* Si0.3125Ge0.6875/GaAs0.8125Sb0.1875 heterojunction on Si0.75Ge0.25(001): ML-HSE06 + SOC (remark: this method failed a lab check) valence band offset ΔEv (positive if lower in the second layer) -0.1 eV
* P-4m2 InGaAs2(001) [zincblende (100)] on P4/mcc NbTe4(110), fit 2: ML-r²SCAN+rVV10 (remark: this method failed a lab check) interface separation energy 0.6 J/m2
* a-Si0.93Nb0.07O1.583N0.301: ML-DFT-HSE06 (remark: a learned potential made the glass) predicted energy gap including band tails 3.6 eV
* Ta2MnNb2CoSi4 (P4/mbm): ML-DFT-r2SCAN ωp 2.2 eV
* Th2SnO5 (P4/nmm): ML-DD-r²SCANH with spin-orbit coupling predicted band gap Eg 3.0 eV
* AgTa/ZrO2 interface, with 7 interfacial O atoms per nm²: ML-DFT-r2SCAN (remark: a learned potential made the glass) unrelaxed interfacial separation energy per unit area 3.0 J/m2
* Co3Mg/HfO2 interface: ML-DFT-r2SCAN (remark: a learned potential made the glass; this method failed a lab check) effective gate work function φm,eff 3.5 eV
* NbTc2 (I4/mmm): ML-DFT-r2SCAN ΔHf -0.1 eV per atom
* Hf2SiC (P63/mmc): ML-DFT-r2SCAN ΔHf -0.8 eV per atom
* Co on top of GaAs(110): ML-DFT-r2SCAN specific interfacial energy 1.9 J/m2
* CuZn(110) on top of corundum-structured Al2O3(01−12): ML-r²SCAN+rVV10 with HSE06 band edges n-SBH 4.0 eV
* ScGaS2 (0001) surface (P63/mmc), from the bulk band edges: ML-DFT-HSE06 ionization potential (IP) 4.6 eV